# Approximate values from a learned model for real and hypothetical materials

[ML-HSE06 + SOC] AlSb0.5As0.5/GaSb0.3125As0.6875, coherently strained to (001)-oriented InAs (remark: this method failed a lab check): CBO (GaAs0.6875Sb0.3125 − AlAs0.5Sb0.5) = -0.71 eV
[ML-r²SCAN] Th2PdSi3 in Fmmm, #69: bulk elastic modulus = 128 GPa